Estimated by a model fitted to DFT

surrogate r2SCAN run on 3C-SiC, -2 state of F_Si + V_Si complex finished: migration barrier = 5.37 eV
surrogate HSE06 run on wurtzite GaN [P63mc], C on Ga's site next to Y on Ga's site finished: neutral binding energy = 0.75 eV
estimated HSE06 run on Si-I, V_Si vacancy next to an extra, interstitial Be atom finished: complex binding energy with E_F at the conduction band's bottom = 1.92 eV
surrogate HSE06 run on monoclinic HfO2, Be occupying one Hf site paired with the N_i defect at nearest-neighbour distance finished: neutral binding energy = 4.81 eV
surrogate HSE06 run on ZnTe, Nb(i) in the +4 charge state, zinc-blende finished: migration energy = 1.67 eV
surrogate HSE06 run on bixbyite Y2O3, Se occupying one O site next to one Be atom in an interstitial position (remark: shallow levels aren't counted) finished: transition level for 0/-1 relative to the VBM = 5.52 eV
ML-estimated r2SCAN run on YOF [R-3m], Nb on Y moving with a neighbouring V_Y in the -1 charge state, rhombohedral finished: kinetic barrier to long-range diffusion = 3.31 eV
ML-HSE06 run on hexagonal La2O3, one Ti atom in place of a host La atom and interstitial Cu on neighbouring sites (remark: shallow levels aren't counted) finished: location of ε(+1/0) above the valence band edge = 4.17 eV
ML-predicted HSE06 run on monoclinic ZrO2, nearest-neighbour pair of Al at a site normally held by Zr and an interstitial Li atom finished: reaction energy gain for Al_Zr(-1) + Li_i(+1) → Al_Zr–Li_i(0) = 1 eV
ML-HSE06 run on Hf0.5Zr0.5O2 in hafnia's polar orthorhombic form, with Hf and Zr in alternate (001) planes, Ti at a Hf site next to substitutional W on the Hf sublattice finished: association energy for Ti_Hf(+1) + W_Hf(+2) → Ti_Hf–W_Hf(+3) = 0.05 eV
ML-predicted HSE06 run on AlAs [F-43m], P migration by the vacancy mechanism, zinc-blende, on Al's site, paired with a vacancy of Al, charge -1 finished: migration barrier = 2.68 eV
ML-estimated r2SCAN run on HfSiO4 [I41/amd], Se migration by the vacancy mechanism, zircon-type, on O's site, paired with a vacancy of O, charge 0 finished: migration enthalpy = 4.1 eV
estimated HSE06 run on anatase TiO2, complex of one Y atom in place of a host Ti atom and the Mn_i defect at nearest-neighbour separation finished: binding energy (positive if they attract) (Y_Ti(-1) + Mn_i(+3) → Y_Ti–Mn_i(+2)) = 0.41 eV
ML-HSE06 run on fluorite CeO2, Sc at a Ce site next to substitutional Sc on the Ce sublattice (remark: shallow levels aren't counted) finished: ε(0/-2) above the valence band maximum = 1.19 eV
surrogate r2SCAN run on GeO2, N(i) with charge +2, rutile finished: hopping barrier for long-range diffusion = 1.21 eV
ML-estimated HSE06 run on beta-Ga2O3 [C2/m], boron at a gallium site next to a tin atom occupying a gallium site finished: binding energy evaluated at mid-gap = 0.14 eV
ML-HSE06 run on zinc-blende GaAs, nearest-neighbor pair of Ta in place of one Ga atom and Cl at an As site (remark: shallow levels aren't counted) finished: thermodynamic +1/0 level above the valence band = 0.95 eV
estimated r2SCAN run on Au [Fm-3m], Li migration by the vacancy mechanism, fcc, on Au's site, paired with a vacancy of Au finished: activation energy for migration = 0.38 eV
surrogate HSE06 run on α-quartz SiO2, Na on Si's site next to Zr on Si's site finished: fixed-charge binding energy (q = -3) = 0.25 eV
ML-HSE06 run on wurtzite ZnO, Si replacing a Zn atom paired with a F interstitial finished: fixed-charge binding energy (q = +1) = 1.07 eV
ML-predicted r2SCAN run on ZrN [Fm-3m], Mg on N moving with a neighbouring V_N, rock-salt finished: migration barrier = 3.63 eV
estimated HSE06 run on wurtzite BeO, In interstitial [+3] finished: migration barrier = 1.81 eV
ML-estimated HSE06 run on ZrSiO4 [I41/amd], calcium at a silicon site next to tin substituting for zirconium finished: binding energy with pair and constituents neutral = 0.58 eV
estimated HSE06 run on alpha-Al2O3 [R-3c], Ti-on-Al substitution and the Fe-on-Al substitution side by side finished: binding energy (positive if they attract) (Fe_Al(-1) + Ti_Al(-1) → Fe_Al–Ti_Al(-2)) = -0.17 eV
surrogate HSE06 run on antiferrodistortive SrTiO3, complex of W on the Sr sublattice and the Be interstitial at nearest-neighbour separation finished: binding energy when E_F lies at the conduction band's bottom = 0.83 eV
ML-estimated HSE06 run on C [Fd-3m], Be interstitial immediately neighbouring the O_C substitutional defect (remark: shallow levels aren't counted) finished: +2/+1 charge-state transition energy above the VBM = 0.38 eV
ML-HSE06 run on crystalline InGaZnO4, with Ga and Zn ordered in rows, Ag_Zn-Be_In complex finished: binding energy with pair and constituents neutral = 0.66 eV
surrogate HSE06 run on bixbyite In2O3 [Ia-3], Be_In-Mg_In pair (remark: shallow levels aren't counted) finished: CBM-referenced depth of ε(+2/+1) = 2.33 eV
ML-predicted HSE06 run on zinc-blende ZnSe [F-43m], Be at a Zn site paired with a Zr atom occupying a Zn site finished: reaction energy gain for Be_Zn(0) + Zr_Zn(+2) → Be_Zn–Zr_Zn(+2) = 0.12 eV
ML-predicted HSE06 run on Si2N2O [Cmc21], Ca on the Si sublattice with C at a site normally held by O as its nearest neighbour finished: reaction energy gain for C_O(+1) + Ca_Si(0) → C_O–Ca_Si(+1) = 3.07 eV
ML-estimated HSE06 run on InP [F-43m], Bi migration by the interstitial mechanism, zinc-blende, charge +1 finished: migration barrier = 1.01 eV
estimated r2SCAN run on Y3Al5O12 [Ia-3d], Ta migration by the interstitial mechanism, garnet, charge +5 finished: energy barrier for diffusion (excluding formation) = 1.87 eV